Calculated results with some random noise added

We ran approximate HSE06 on Si on Hf's site next to interstitial F in monoclinic HfO2 in P21/c (remark: the host may rearrange around Si_Hf–F_i(0); Si_Hf–F_i can rearrange into a lower defect; the host may rearrange around F_i(0); F_i can rearrange into a lower defect) and found that its binding energy for Si_Hf(0) + F_i(0) → Si_Hf–F_i(0) is 0.94 eV.
We ran approximate HSE06 on the Be_Ga-S_O pair in β-Ga2O3 in C2/m and found that its fixed-charge binding energy for Be_Ga(-1) + S_O(0) → Be_Ga–S_O(-1) is 0.22 eV.
We ran approximate HSE06 on a chlorine atom occupying an oxygen site paired with lanthanum substituting for zirconium in monoclinic ZrO2 in P21/c and found that its binding energy (positive if they attract) (Cl_O(+1) + La_Zr(-1) → Cl_O–La_Zr(0)) is 0.39 eV.
We ran approximate HSE06 on beryllium in place of one aluminum atom beside boron on the aluminum site in wurtzite AlN (remark: the host may rearrange around B_Al–Be_Al(+1)) and found that its energy gain upon B_Al(+1) + Be_Al(0) → B_Al–Be_Al(+1) is 0.23 eV.
When a complex of a vacant silicon site and interstitial fluorine in 4H-SiC is calculated with approximate HSE06 (remark: v_Si–F_i can rearrange into a lower defect; v_Si can rearrange into a lower defect), the binding energy (positive if they attract) (v_Si(-2) + F_i(-1) → v_Si–F_i(-3)) is 1.48 eV.
We ran approximate HSE06 on Si on Ge's site next to a vacancy of Ge in rutile GeO2 (remark: the host may rearrange around Si_Ge–v_Ge(0); Si_Ge–v_Ge can rearrange into a lower defect; v_Ge(0) can rearrange into a lower defect; the host may rearrange around v_Ge(0); v_Ge can rearrange into a lower defect) and found that its binding energy (positive if they attract) (between neutral defects) is 0.04 eV.
We ran approximate HSE06 on Mg at a site normally held by Si in the first coordination shell of an extra H atom between lattice sites in α-quartz SiO2 (remark: Mg_Si–H_i(-3) is lower with its parts further apart; the host may rearrange around Mg_Si–H_i(-3); Mg_Si–H_i(-3) may not be converged) and found that its complex binding energy, Mg_Si(-2) + H_i(-1) → Mg_Si–H_i(-3) is -1.3 eV.
When a nearest-neighbor pair of a missing oxygen atom and calcium on the yttrium site in cubic Y2O3 is calculated with approximate HSE06 (remark: at or just beyond a band edge in HSE06), the -1/-2 charge-state transition energy above the VBM is 5.92 eV.
When the Si monovacancy and a vacancy on the N sublattice side by side in β-Si3N4 is calculated with approximate HSE06 (remark: v_N–v_Si(-4) may not be converged; at or just beyond a band edge in HSE06), the -3/-4 ionization level above the VBM is 5.83 eV.
We ran approximate HSE06 on a vacant Al site paired with F at a site normally held by O at nearest-neighbour distance in rhombohedral perovskite LaAlO3 and found that its binding energy (attraction positive) for F_O(+1) + v_Al(-3) → F_O–v_Al(-2) is 1.19 eV.